Machine-learning estimates, not calculations

Within ML-predicted hybrid DFT (HSE06), Ti on Ga's site next to interstitial Cr in wurtzite GaN in P63mc is found to have an E_bind (energy released on pairing) for Ti_Ga^{+1} + Cr_i^{0} ⇌ (Ti_Ga-Cr_i)^{+1} of 0.74 eV.

Within surrogate hybrid DFT (HSE06), a C_i-Fe_i pair in α-stannous oxide in P4/nmm, #129 is found to have an E_bind (energy released on pairing) for EF at midgap of 0.61 eV.

O on Si's site next to S on O's site in alpha-quartz SiO2 in P3221 was studied in ML-predicted hybrid DFT (HSE06), where its E_bind (energy released on pairing) for O_Si^{-1} + S_O^{0} ⇌ (O_Si-S_O)^{-1} equals 2.94 eV.

A S_O-Mn_i pair in monoclinic gallium(III) oxide was studied in surrogate hybrid DFT (HSE06), where its E_bind (energy released on pairing) for S_O^{0} + Mn_i^{+3} ⇌ (S_O-Mn_i)^{+3} equals 0.03 eV.

Within surrogate hybrid DFT (HSE06), a Cl_O-Zn_Sn pair in rutile stannic oxide is found to have an E_bind (energy released on pairing) for Cl_O^{+1} + Zn_Sn^{-1} ⇌ (Cl_O-Zn_Sn)^{0} of 1.81 eV.

A C_Al-Cl_i pair in α-aluminum oxide in R-3c, #167 was studied in ML-estimated hybrid DFT (HSE06), where its E_bind (energy released on pairing) for C_Al^{-3} + Cl_i^{-1} ⇌ (C_Al-Cl_i)^{-4} equals 1.32 eV.

A F_O-Cu_i pair in m-hafnia was studied in ML-predicted hybrid DFT (HSE06), where its E_bind (energy released on pairing) for F_O^{+1} + Cu_i^{+1} ⇌ (F_O-Cu_i)^{+2} equals -0.09 eV.

Within ML-predicted hybrid DFT (HSE06), a C_P-Fe_i pair in cubic gallium(III) phosphide is found to have an E_bind (energy released on pairing) for C_P^{-1} + Fe_i^{0} ⇌ (C_P-Fe_i)^{-1} of 0.16 eV.

An As_N-Sr_Si pair in sinoite (disilicon dinitride oxide) was studied in ML-estimated hybrid DFT (HSE06), where its E_bind (energy released on pairing) for As_N^{0} + Sr_Si^{-1} ⇌ (As_N-Sr_Si)^{-1} equals 1.59 eV.

Within ML-estimated hybrid DFT (HSE06), an O_F-Si_F pair in calcium fluoride (CaF2) in Fm-3m, #225 is found to have an E_bind (energy released on pairing) for neutral pair from neutral constituents of 2.93 eV.

Within ML-estimated hybrid DFT (HSE06), a Cu_i-Li_i pair in diamond cubic silicon is found to have an E_bind (energy released on pairing) for neutral pair from neutral constituents of 0.41 eV.

Within estimated hybrid DFT (HSE06), a F_As-H_i pair in zinc-blende gallium(III) arsenide is found to have an E_bind (energy released on pairing) for EF at midgap of 1.8 eV.

A S_C-Mn_i pair in 4H-silicon carbide in P63mc, #186 was studied in ML-estimated hybrid DFT (HSE06), where its E_bind (energy released on pairing) for neutral pair from neutral constituents equals 0.86 eV.

Ag on Si's site next to Li on Si's site in β-Si3N4 in P63/m was studied in ML-estimated hybrid DFT (HSE06), where its E_bind (energy released on pairing) for Ag_Si^{-2} + Li_Si^{-3} ⇌ (Ag_Si-Li_Si)^{-5} equals -1.76 eV.

A La_Ga-Sn_Ga pair in CuAu-I ordered In0.5Ga0.5As in P-4m2, #115 (an ordered alloy) was studied in estimated hybrid DFT (HSE06), where its E_bind (energy released on pairing) for EF at midgap equals -0.03 eV.

Within ML-predicted hybrid DFT (HSE06), a Ba_In-Sc_In pair in bixbyite indium(III) oxide is found to have an E_bind (energy released on pairing) for neutral pair from neutral constituents of 0.35 eV.

Within ML-hybrid DFT (HSE06), a S_Ge-Cr_i pair in diamond-cubic germanium is found to have an E_bind (energy released on pairing) for neutral pair from neutral constituents of 1.39 eV.

Within estimated hybrid DFT (HSE06), a P_Zn-Ni_i pair in zincite (zinc(II) oxide) is found to have an E_bind (energy released on pairing) for P_Zn^{+1} + Ni_i^{+1} ⇌ (P_Zn-Ni_i)^{+2} of -0.08 eV.

Within ML-hybrid DFT (HSE06), a Mg_Al-Li_i pair in wurtzite aluminum nitride in P63mc, #186 is found to have an E_bind (energy released on pairing) for Mg_Al^{-1} + Li_i^{+1} ⇌ (Mg_Al-Li_i)^{0} of 0.81 eV.

Within estimated hybrid DFT (HSE06), Fe on Zr's site next to W on Zr's site in monoclinic ZrO2 in P21/c is found to have an E_bind (energy released on pairing) for EF at midgap of 0.53 eV.

A Lu_In-Y_Zn pair in IGZO (InGaZnO4) in P2/m, #10 (an ordered alloy) was studied in ML-predicted hybrid DFT (HSE06), where its E_bind (energy released on pairing) for neutral pair from neutral constituents equals 0.09 eV.

A C_O-Ni_i pair in anatase titania in I41/amd, #141 was studied in ML-predicted hybrid DFT (HSE06), where its E_bind (energy released on pairing) for C_O^{+1} + Ni_i^{0} ⇌ (C_O-Ni_i)^{+1} equals 0.95 eV.

Within estimated hybrid DFT (HSE06), a Cl_i-Co_i pair in zinc-blende ZnS is found to have an E_bind (energy released on pairing) for Cl_i^{0} + Co_i^{+1} ⇌ (Cl_i-Co_i)^{+1} of 0.82 eV.

A C_As-Mg_B pair in cubic boron arsenide was studied in estimated hybrid DFT (HSE06), where its E_bind (energy released on pairing) for C_As^{-1} + Mg_B^{-1} ⇌ (C_As-Mg_B)^{-2} equals 0.2 eV.

A Sc_Ge-Y_Ge pair in tetragonal germania was studied in ML-estimated hybrid DFT (HSE06), where its E_bind (energy released on pairing) for Sc_Ge^{0} + Y_Ge^{0} ⇌ (Sc_Ge-Y_Ge)^{0} equals 0.74 eV.

Within ML-hybrid DFT (HSE06), a Nb_Ga-Te_Sb pair in zinc-blende gallium antimonide is found to have an E_bind (energy released on pairing) for Nb_Ga^{0} + Te_Sb^{+1} ⇌ (Nb_Ga-Te_Sb)^{+1} of 0.21 eV.

A Ga_C-O_C pair in diamond (carbon) was studied in estimated hybrid DFT (HSE06), where its E_bind (energy released on pairing) for Ga_C^{-1} + O_C^{0} ⇌ (Ga_C-O_C)^{-1} equals 3.24 eV.